Machine-learning estimates, not calculations

GeO2 in P42/mnm, interstitially diffusing N in charge state -3, rutile by surrogate HSE06 → long-range migration barrier 1.77 eV
monoclinic ZrO2, Ni on Zr moving with a neighbouring V_Zr [+2] by surrogate r2SCAN → long-range migration barrier 2.91 eV
4H-SiC, substitutional Ni on the C sublattice diffusing with a C vacancy carrying total charge -2 by ML-estimated HSE06 → migration barrier 3.93 eV
polar orthorhombic HfO2, interstitially diffusing Pd in the +1 charge state by ML-predicted r2SCAN → migration energy 1.74 eV
α-Al2O3, +2 state of mobile interstitial Sn by surrogate r2SCAN → migration enthalpy 2.51 eV